| formula | symmetry | system | theory | remark | result |
|---|---|---|---|---|---|
| Zr2GaC | P63/mmc | (10-10) surface | ML-RPBE | - | adsorption energy of H by RPBE -0.6 eV |
| In₀.₇₅Ga₀.₂₅As₀.₈₁₂₅Sb₀.₁₈₇₅/InAs heterojunction, (110) orientation, at the in-plane lattice constant of InAs₀.₀₆₂₅P₀.₉₃₇₅ | - | - | ML-HSE06 + spin-orbit coupling | this method failed a lab check | hole barrier from the first layer into the second 0.2 eV |
| bismuth tantalum oxide BiTaO₄ | No. 13 | vacant Bi site (Va_Bi), under the most favorable growth conditions for the defect | ML-r2SCAN with HSE06 band edges | further charges may be stable | formation energy with Fermi level in mid gap 0.8 eV |
| plutonium oxide PuO₃ | No. 221 | (110) facet | ML-PBEsol | - | work function 6.3 eV |
| Se₅₁Te₂₀Ga₁₈Ge₁₁ glass | - | - | ML-r²SCAN | a learned potential made the glass | static dielectric constant 14 |
| CdZnSi2As4 | I-4 | - | ML-r2SCANh | - | static permittivity 12 |
| Br1 Hg3 I1 Te2 | No. 12 | - | ML-HSE06 | - | predicted band gap 2.0 eV |
| monolayer PdS2 on Sb(0001) | - | - | ML-r2SCAN+rVV10 with HSE06 band edges | this method failed a lab check | electron barrier 0.5 eV |
| Ni₃Se₂(10-11)/WB₂(0001) interface | - | - | ML-r2SCAN+rVV10 | this method failed a lab check | work of separation 3.1 J/m² |
| amorphous Si68La19Al13 oxide | - | - | ML-r²SCAN | a learned potential made the glass | predicted gap with tail states 4.4 eV |
| B1 O18 Y9 Zn1 Zr1 | No. 10 | - | ML-r²SCAN | - | mean lattice thermal conductivity with one isotope of each element at 300 K by the Boltzmann equation in r2SCAN 2.5 W/(m K) |
| K2HgGeO4 | C222 | - | ML-TASK | - | predicted band gap 3.1 eV |
| NaIn2CrF6 | Fm-3m | - | ML-r2SCAN+U | - | predicted band gap 3.0 eV |
| Mg(0001)/ML PdS₂ contact | - | - | ML-r2SCAN+rVV10 with HSE06 band edges | this method failed a lab check | electron barrier 0.7 eV |
| two-layer PdSO₃ | - | - | ML-r2SCAN+rVV10 | this method failed a lab check | work of separation 0.31 J/m² |
| NiCl₂(0001)/trigonal La₂O₃(0001) stack | - | - | ML-r2SCAN+rVV10 with HSE06 band edges | - | valence offset (film less substrate) -1.9 eV |
| Cu2InAlS4 | I-42m | Cl on S's site | ML-HSE06 | further charges may be stable | transition level above valence band (+1/0) 1.6 eV |
| Nb | - | dilute Au dopant | ML-r²SCAN | - | heat of solution from its element -0.7 eV |
| chromium manganese silicide CrMnSi₄ | No. 123 | - | ML-r²SCAN | - | energy of formation -0.2 eV/atom |
| (001) intermetallic MnPt₃ surface | No. 1 | - | ML-r²SCAN | - | surface energy 1.8 J/m2 |
| calcium lead selenide CaPbSe₂ | No. 166 | - | ML-r2SCAN and r2SCAN+rVV10 | - | static permittivity 40 |
| lanthanum magnesium scandium silicide La₁₁Mg₂Sc₅Si₁₄ | No. 6 | Mg_La–La_Mg double antisite, charge: 0 | ML-r²SCAN | - | energy to exchange two nearby atoms 1.2 eV |
| B3 C1 Cs2 N2 Sr1 | No. 5 | - | ML-PBEsol | - | bulk modulus 31 GPa |
| VBe2 | P63/mmc | - | ML-r²SCAN | - | shear modulus 150 GPa |